Estimates, from a fitted model

ML-estimated volume per atom [RbEr₂SbS₇] = 24.8 Å³
Exercise 4. Use the fact that the ML-estimated high-frequency permittivity of Mg2As1.4P0.6O7 is 3.31.